Estimates for ideal, clean interfaces

tetragonal FePt(101)/marcasite-type NiSb2(101) interface / ML-predicted r²SCAN+rVV10 / W_sep: 2.06 J m-2
cubic YbHg(100)/orthorhombic YGe3(021) interface / ML-predicted r²SCAN+rVV10 / W_sep: 2.32 J m-2
I4/mcm Nb5Ge3(110) on P63/mmc Cr2AlC(0001) / ML-predicted r²SCAN+rVV10 / W_sep: 4.95 J m-2
cubic spinel ZnAl2S4(111)/trigonal Nd2O2S(0001) interface / ML-predicted r²SCAN+rVV10 / W_sep: 1.19 J m-2
cubic YMg(100)/tetragonal CuGaSe2(110) interface / ML-predicted r²SCAN+rVV10 (remark: this method failed a lab check: work of separation) / W_sep: 2.9 J m-2
tetragonal TiAl(110)/L12 ScRh3(111) interface / ML-predicted r²SCAN+rVV10 / W_sep: 4.28 J m-2
trigonal Ni2In3(10-10)/bct In(001) interface / ML-predicted r²SCAN+rVV10 / W_sep: 2.08 J m-2
Pnma Cr3C2(001) on P-4m2 CdZnTe2(001) [zincblende (100)] / ML-predicted r²SCAN+rVV10 (remark: this method failed a lab check: work of separation) / W_sep: 1.73 J m-2
Al(111) on WO3(001) (monoclinic tungsten trioxide structure) / ML-predicted r²SCAN+rVV10 (remark: this method failed a lab check: a work of adhesion's change between two substrates) / W_sep: 1.42 J m-2
trigonal SrMg2N2(0001)/4H SiC(0001)A interface / ML-predicted r²SCAN+rVV10 / W_sep: 2.86 J m-2
NaF(110) (rock salt structure)–V(110) interface / ML-predicted r²SCAN+rVV10 (remark: this method failed a lab check: a work of adhesion's change between two substrates) / W_sep: 0.81 J m-2
Pca21 HfO2(110) on I4/mmm Ba2HfS4(001) / ML-predicted r²SCAN+rVV10 / W_sep: 1.43 J m-2
I41/a SrMoO4(112) on Pnma SrH2(100) / ML-predicted r²SCAN+rVV10 / W_sep: 0.99 J m-2
tetragonal NbAs(103)/orthorhombic Sr2PdO3(101) interface / ML-predicted r²SCAN+rVV10 (remark: this method failed a lab check: work of separation) / W_sep: 0.8 J m-2
Pm-3m YAg(110) on Pbcn Mo2C(111) / ML-predicted r²SCAN+rVV10 / W_sep: 3.04 J m-2
C49 HfGe2(010)/hexagonal C(0001) interface / ML-predicted r²SCAN+rVV10 / W_sep: 0.62 J m-2
body-centered cubic Nb(110)/orthorhombic LaLuO3(001) interface / ML-predicted r²SCAN+rVV10 (remark: this method failed a lab check: work of separation) / W_sep: 2.12 J m-2
hexagonal Sr(10-11)/hexagonal FeSn(10-10) interface / ML-predicted r²SCAN+rVV10 / W_sep: 1.74 J m-2
B2 HoHg(100)/body-centered cubic Mo(100) interface / ML-predicted r²SCAN+rVV10 / W_sep: 3.66 J m-2
L12 ThRh3(100)/orthorhombic PtF4(100) interface / ML-predicted r²SCAN+rVV10 (remark: this method failed a lab check: work of separation) / W_sep: 4.74 J m-2
Fm-3m Pb(100) on I4/mmm Cs2HgO2(101) / ML-predicted r²SCAN+rVV10 (remark: this method failed a lab check: work of separation) / W_sep: 0.4 J m-2
cubic Cu3Au(100)/orthorhombic Bi2TeO6(010) interface / ML-predicted r²SCAN+rVV10 (remark: this method failed a lab check: work of separation) / W_sep: 1.97 J m-2
hexagonal Ti(0001)/spinel MgSc2S4(110) interface / ML-predicted r²SCAN+rVV10 (remark: this method failed a lab check: work of separation) / W_sep: 2.23 J m-2
ZrO2(110) (polar orthorhombic hafnia structure)–Sb(0001) interface / ML-predicted r²SCAN+rVV10 (remark: this method failed a lab check: a work of adhesion's change between two substrates) / W_sep: 0.51 J m-2
hexagonal Nb3Te4(10-10)/tetragonal Nb5Te4(100) interface / ML-predicted r²SCAN+rVV10 / W_sep: 1.17 J m-2
hexagonal close-packed Os(0001)/tetragonal Ba2ZnN2(110) interface / ML-predicted r²SCAN+rVV10 (remark: this method failed a lab check: work of separation) / W_sep: 2.17 J m-2
cubic Ba3SnO(111)/bct In(101) interface / ML-predicted r²SCAN+rVV10 / W_sep: 1.39 J m-2
I-4 Ni3P(100) on I4/mmm TaNi2(001) / ML-predicted r²SCAN+rVV10 / W_sep: 4.55 J m-2
rhombohedral NaN3(11-20)/cubic PbTiO3(100) interface / ML-predicted r²SCAN+rVV10 / W_sep: 0.83 J m-2
cubic Sc4C3(110)/orthorhombic inverse perovskite Sr3SiO(100) interface / ML-predicted r²SCAN+rVV10 / W_sep: 1.86 J m-2
orthorhombic ThSe2(101)/γ-Sr2GeSe4(100) interface / ML-predicted r²SCAN+rVV10 / W_sep: 0.45 J m-2
hexagonal Ru2B3(10-12)/face-centered cubic Rh(100) interface / ML-predicted r²SCAN+rVV10 / W_sep: 4.84 J m-2